# Approximate values from a learned model for real and hypothetical materials

[an ML model of the study of a defect (r²SCAN+rVV10, against HSE06's band edges)] InP [No. 216], oxygen on the phosphorus site (OP) (remark: further charges may be stable): defect formation energy E_f (EF at midgap, most favorable chemical potentials) = 1.56 eV
[ML-r²SCAN+rVV10 with HSE06 band edges] SnGaAlTe4 [P4/nbm], Al on Ga's site, in the growth that favours it most (remark: further charges may be stable): ΔHf (EF = E_VBM + Eg/2) = -0.04 eV
[an ML model of the study of a defect (r²SCAN+rVV10, against HSE06's band edges)] NbSe2Cl2 [P-1], N on Se's site (remark: further charges may be stable): defect formation energy E_f (EF at midgap, most favorable chemical potentials) = 2.65 eV
[an ML model of the study of a defect (r²SCAN, against HSE06's band edges)] Sc2Se3 [No. 70], palladium interstitial (Pd_i) (remark: further charges may be stable): defect formation energy E_f (EF at midgap, most favorable chemical potentials) = 0.74 eV
[ML-r²SCAN+rVV10 with HSE06 band edges] Bi2Se3 [C2/m], Cl on Se's site, in the growth that favours it most (remark: further charges may be stable): ΔHf (EF = E_VBM + Eg/2) = -0.09 eV
[an ML model of the study of a defect (r²SCAN+rVV10, against HSE06's band edges)] ZrS2 [No. 164], arsenic on the sulfur site (AsS) (remark: further charges may be stable): defect formation energy E_f (EF at midgap, most favorable chemical potentials) = 1.63 eV
[ML-r²SCAN with HSE06 band edges] SrNiF6 [R-3m], Cl on F's site, in the growth that favours it most (remark: further charges may be stable): ΔHf (EF = E_VBM + Eg/2) = 1.99 eV
[ML-r²SCAN with HSE06 band edges] Ga3Sr3SbSi2O14 [No. 150], chlorine on the oxygen site (ClO), in the growth limit that most favours this defect (remark: further charges may be stable): ΔHf (EF = E_VBM + Eg/2) = 1.45 eV